{"compound": "Hf3U2Co3P7", "space_group": "R-3, No. 148", "method": "ML-r2SCAN", "unscreened Drude plasma energy [eV]": 1.90}
{"compound": "Zr2Co2Al", "space_group": "Immm, No. 71", "method": "ML-r2SCAN", "unscreened Drude plasma energy [eV]": 3.66}
{"compound": "Zr4RhAg", "space_group": "P4/mmm, No. 123", "method": "ML-r2SCAN", "unscreened Drude plasma energy [eV]": 3.63}
{"compound": "Cu2HgGeS4", "space_group": "I-42m, No. 121", "method": "ML-r2SCAN", "unscreened Drude plasma energy [eV]": 1.70}
{"compound": "Ta2Nb3Ru", "space_group": "Cmmm", "method": "ML-r2SCAN", "unscreened Drude plasma energy [eV]": 5.94}
{"compound": "GaCrO4", "space_group": "P2/m, No. 10", "method": "ML-r2SCAN", "unscreened Drude plasma energy [eV]": 1.21}
{"compound": "Ti2AlSi3", "space_group": "Amm2, No. 38", "method": "ML-r2SCAN", "unscreened Drude plasma energy [eV]": 3.47}
{"compound": "Zr3Pd2Al4", "space_group": "C2/m", "method": "ML-r2SCAN", "unscreened Drude plasma energy [eV]": 3.13}
{"compound": "Ca8AgSn2", "space_group": "Immm", "method": "ML-r2SCAN", "unscreened Drude plasma energy [eV]": 2.03}
{"compound": "Ca6Y4Fe2Co2P2Pt", "space_group": "P-62m, No. 189", "method": "ML-r2SCAN", "unscreened Drude plasma energy [eV]": 1.61}
{"compound": "Cs2RbCdF6", "space_group": "Fm-3m, No. 225", "method": "ML-r2SCAN", "unscreened Drude plasma energy [eV]": 0.93}
{"compound": "ordered Hf0.5Ti0.5Se", "space_group": "P6_3mc, No. 186", "method": "ML-r2SCAN", "unscreened Drude plasma energy [eV]": 1.96}
{"compound": "Ti4Mo3Mg", "space_group": "Pmmm, No. 47", "method": "ML-r2SCAN", "unscreened Drude plasma energy [eV]": 4.38}
{"compound": "La2Ni3AgP4", "space_group": "P-4m2, No. 115", "method": "ML-r2SCAN", "unscreened Drude plasma energy [eV]": 3.26}
{"compound": "Mg3RhZn2", "space_group": "Immm, No. 71", "method": "ML-r2SCAN", "unscreened Drude plasma energy [eV]": 5.75}
{"compound": "Ba13Sr3Ni2Sn8", "space_group": "Pca2_1, No. 29", "method": "ML-r2SCAN", "unscreened Drude plasma energy [eV]": 0.93}